Estimated by a model fitted to DFT

When Pd_int carrying total charge +1 in Al2O3 (space group C2/m) (θ-phase) is calculated with estimated HSE06, the rate-limiting migration barrier is 0.36 eV.